These calculated values have been blurred a little, so none is exact

With approximate HSE06, we obtain for Ti on Si's site next to a vacancy of Si in β-Si3N4 [P63/m] (remark: Ti_Si–v_Si(0) can rearrange into a lower defect; the host may rearrange around Ti_Si–v_Si(0); the host may rearrange around Ti_Si–v_Si(-1); Ti_Si–v_Si can rearrange into a lower defect) a 0/-1 ionization level above the VBM of 1.46 eV. With approximate HSE06, we obtain for a complex of Ge replacing an Y atom and Ge on the Y site in bixbyite Y2O3 a +2/0 level relative to the VBM of 3.58 eV. With approximate DFT-HSE06, we obtain for the complex formed by vanadium incorporated on the Si sublattice and the C vacancy in 4H-SiC [P63mc] a (+2/+1) level relative to the valence band maximum of 0.06 eV. Calculations on the B_Si-O_N complex in orthorhombic Si2N2O with approximate HSE06 yield a 0/-2 ionization level above the VBM of 5.32 eV.